Surrogate-model predictions

A complex of interstitial Cr and a F-on-N substitution in zincblende BN was studied in estimated DFT-HSE06 (remark: shallow levels aren't counted), where its (+3/+2) level relative to the valence band maximum equals 1.69 eV.
A complex of a N monovacancy and a Ga-on-Si substitution in Si2N2O [Cmc2_1] was studied in ML-predicted DFT-HSE06 (remark: shallow levels aren't counted), where its (0/−1) level relative to the valence band maximum equals 4.16 eV.
A complex of a Si antisite on the O site and an As-on-Si substitution in alpha-quartz SiO2 was studied in surrogate DFT-HSE06 (remark: shallow levels aren't counted), where its (−1/−3) level relative to the valence band maximum equals 6.88 eV.
Within estimated DFT-HSE06, a complex of an Y-on-Ga substitution and a Ge-on-Ga substitution in wurtzite GaN is found to have a pair binding energy (positive means attraction) for Ge_Ga[+1] + Y_Ga[0] -> (Ge_Ga–Y_Ga)[+1] of 0.06 eV.
A complex of a Lu-on-Sn substitution and a Ca-on-Sn substitution in rutile SnO2 [P4_2/mnm] was studied in surrogate DFT-HSE06, where its pair binding energy (positive means attraction) for Ca_Sn[−2] + Lu_Sn[−1] -> (Ca_Sn–Lu_Sn)[−3] equals -0.82 eV.
Within ML-predicted DFT-HSE06, diffusion of interstitial Cr in garnet Y3Al5O12 [Ia-3d] (triply positive) is found to have a migration barrier of 1.2 eV.
Within ML-DFT-HSE06, diffusion of interstitial W in zincblende ZnSe [F-43m] (singly positive) is found to have a migration barrier of 1.05 eV.
Within ML-predicted DFT-HSE06, interstitial Mn next to interstitial Si in diamond cubic Si [Fd-3m] is found to have a pair binding energy (positive means attraction) for Mn_i[+1] + Si_i[0] -> (Mn_i–Si_i)[+1] of 2.3 eV.
Within surrogate DFT-HSE06, a complex of a Sr-on-Ga substitution and a K-on-Ga substitution in beta-Ga2O3 [C2/m] (remark: shallow levels aren't counted) is found to have a (−1/−2) level relative to the valence band maximum of 2.01 eV.
A complex of a Fe-on-Al substitution and a Fe-on-Al substitution in wurtzite AlN [P6_3mc] was studied in estimated DFT-HSE06, where its pair binding energy (positive means attraction) for Fermi energy at the valence band edge equals -0.29 eV.
A complex of interstitial F and a Mn-on-Zr substitution in monoclinic ZrO2 [P2_1/c] was studied in surrogate DFT-HSE06, where its pair binding energy (positive means attraction) for neutral pair from neutral constituents equals 0.61 eV.
C on Si's site next to Zn on C's site in 4H-SiC [P63mc] was studied in ML-estimated DFT-HSE06, where its pair binding energy (positive means attraction) for Fermi energy at the conduction band edge equals 1.47 eV.
A complex of a La-on-Ga substitution and a B-on-Ga substitution in zincblende GaAs was studied in surrogate DFT-HSE06, where its pair binding energy (positive means attraction) for neutral pair from neutral constituents equals 0.28 eV.
A complex of interstitial Li and a Br-on-As substitution in zincblende AlAs [F-43m] was studied in ML-estimated DFT-HSE06, where its pair binding energy (positive means attraction) for Br_As[+2] + Li_i[+1] -> (Br_As–Li_i)[+3] equals -0.75 eV.
A complex of interstitial Na and a Hf-on-Ge substitution in tetragonal GeO2 was studied in ML-estimated DFT-HSE06, where its pair binding energy (positive means attraction) for Hf_Ge[0] + Na_i[+1] -> (Hf_Ge–Na_i)[+1] equals 0.11 eV.
A complex of an I-on-O substitution and a Ca-on-Hf substitution in monoclinic HfO2 [P2_1/c] was studied in ML-DFT-HSE06, where its pair binding energy (positive means attraction) for Ca_Hf[−2] + I_O[+1] -> (Ca_Hf–I_O)[−1] equals 1.16 eV.
A complex of a Si monovacancy and a Ta-on-Si substitution in zincblende Si0.5Ge0.5 [F-43m] (ordered alloy structure) was studied in surrogate DFT-HSE06, where its pair binding energy (positive means attraction) for Fermi energy at the conduction band edge equals 1.01 eV.
Within ML-predicted DFT-HSE06, Al on Sc's site next to Sn on Sc's site in cubic Sc2O3 [Ia-3] is found to have a pair binding energy (positive means attraction) for Al_Sc[0] + Sn_Sc[+1] -> (Al_Sc–Sn_Sc)[+1] of 0.11 eV.
Within ML-predicted DFT-HSE06, a complex of an O monovacancy and a C-on-La substitution in A-La2O3 (remark: shallow levels aren't counted) is found to have a (−2/−3) level relative to the valence band maximum of 4.02 eV.
Within ML-predicted DFT-HSE06, interstitial Li next to interstitial Zn in wurtzite ZnO [P63mc] is found to have a pair binding energy (positive means attraction) for Li_i[+1] + Zn_i[+2] + 2 e⁻ -> (Li_i–Zn_i)[+1] of -0.32 eV.
A complex of a Be-on-Ga substitution and a Be-on-Ga substitution in zincblende GaP [F-43m] was studied in ML-predicted DFT-HSE06, where its pair binding energy (positive means attraction) for neutral pair from neutral constituents equals -0.4 eV.
Diffusion of interstitial Ru in θ-Al2O3 [C2/m] (triply positive) was studied in ML-DFT-r2SCAN, where its migration barrier equals 1.48 eV.
Within ML-predicted DFT-r2SCAN, Hf migration by the vacancy mechanism in ZnS [F-43m] (zinc-blende, on Zn's site, paired with a vacancy of Zn, charge 0) is found to have a migration barrier of 1.65 eV.
Within surrogate DFT-HSE06, a complex of interstitial Mn and interstitial H in cubic Y2O3 [Ia-3] is found to have a pair binding energy (positive means attraction) for H_i[−1] + Mn_i[0] -> (H_i–Mn_i)[−1] of 0.19 eV.